# Surrogate-model predictions for real and hypothetical materials (not calculations)

According to ML-HSE06 + SOC, the InGaAs (In content 37.5%)/InGaP (In content 37.5%) heterojunction on GaAs0.75P0.25(001) (remark: this method failed a lab check) has a hole barrier from In0.375Ga0.625As into In0.375Ga0.625P of 0.7 eV.
At the ML-HSE06 + SOC level, the InGaAs (In content 43.75%)/Al0.5625Ga0.4375P0.8125Sb0.1875 heterojunction on GaAs(001) (remark: this method failed a lab check) shows a hole barrier from In0.4375Ga0.5625As into Al0.5625Ga0.4375P0.8125Sb0.1875 of 0.4 eV.
According to ML-HSE06 + SOC, the Al0.9375Ga0.0625As0.5625P0.4375/InGaAs (In content 31.25%) heterojunction on Ge(110) (remark: this method failed a lab check) has a hole barrier from Al0.9375Ga0.0625As0.5625P0.4375 into In0.3125Ga0.6875As of -0.9 eV.
According to ML-HSE06 + SOC, the In0.125Ga0.875As0.8125Sb0.1875/GaAsSb (Sb content 50%) heterojunction on GaAs(001) (remark: this method failed a lab check) has a hole barrier from In0.125Ga0.875As0.8125Sb0.1875 into GaAs0.5Sb0.5 of -0.3 eV.
At the ML-HSE06 + SOC level, the In0.1875Al0.625Ga0.1875P/In0.5625Ga0.4375As0.6875Sb0.3125 heterojunction on GaAs(001) (remark: this method failed a lab check) shows a hole barrier from In0.1875Al0.625Ga0.1875P into In0.5625Ga0.4375As0.6875Sb0.3125 of -1.4 eV.
At the ML-HSE06 + SOC level, the In0.125Al0.375Ga0.5P/GaAsP (P content 87.5%) heterojunction on Ge(110) (remark: this method failed a lab check) shows a hole barrier from In0.125Al0.375Ga0.5P into GaAs0.125P0.875 of -0.3 eV.
According to ML-HSE06 + SOC, In0.0625Al0.9375P/GaAs0.875Sb0.125 on InP(001) (remark: this method failed a lab check) has a hole barrier from In0.0625Al0.9375P into GaAs0.875Sb0.125 of -0.9 eV.
At the ML-HSE06 + SOC level, the In0.3125Ga0.6875As0.375Sb0.625/GaAs0.125N0.875 heterojunction on InAs(001) (remark: this method failed a lab check) shows a hole barrier from In0.3125Ga0.6875As0.375Sb0.625 into GaAs0.125N0.875 of 0.8 eV.
According to ML-HSE06 + SOC, the ZnSeTe (Te content 18.75%)/Ge heterojunction on GaAs0.9375Sb0.0625(001) (remark: this method failed a lab check) has a hole barrier from ZnSe0.8125Te0.1875 into Ge of -1.1 eV.
According to ML-HSE06 + SOC, the InP/Al0.625Ga0.375As0.4375Sb0.5625 heterojunction on InP(001) (remark: this method failed a lab check) has a hole barrier from InP into Al0.625Ga0.375As0.4375Sb0.5625 of -0.6 eV.
At the ML-HSE06 + SOC level, the In0.9375Al0.0625As0.875Sb0.125/MgSeTe (Te content 31.25%) heterojunction on GaSb(001) (remark: this method failed a lab check) shows a hole barrier from In0.9375Al0.0625As0.875Sb0.125 into MgSe0.6875Te0.3125 of 1.2 eV.
According to ML-HSE06 + SOC, the InGaAs (In content 25%)/MgSTe (Te content 12.5%) heterojunction on GaAs(001) (remark: this method failed a lab check) has a hole barrier from In0.25Ga0.75As into MgS0.875Te0.125 of 1.6 eV.
At the ML-HSE06 + SOC level, the AlAsSb (Sb content 87.5%)/GaAsSb (Sb content 62.5%) heterojunction on InP(001) (remark: this method failed a lab check) shows a hole barrier from AlAs0.125Sb0.875 into GaAs0.375Sb0.625 of -0.2 eV.
According to ML-HSE06 + SOC, the Al0.25Ga0.75As0.3125P0.6875/AlP heterojunction on GaP(001) (remark: this method failed a lab check) has a hole barrier from Al0.25Ga0.75As0.3125P0.6875 into AlP of 0.7 eV.
At the ML-HSE06 + SOC level, Al0.3125Ga0.6875As/AlAs0.3125Sb0.6875 on Zn0.75Cd0.25Te(001) (remark: this method failed a lab check) shows a hole barrier from Al0.3125Ga0.6875As into AlAs0.3125Sb0.6875 of 0.1 eV.
According to ML-HSE06 + SOC, CdS0.5625Se0.3125Te0.125/Al0.625Ga0.375As0.9375P0.0625 on GaAs0.4375P0.5625(001) (remark: this method failed a lab check) has a hole barrier from CdS0.5625Se0.3125Te0.125 into Al0.625Ga0.375As0.9375P0.0625 of -0.4 eV.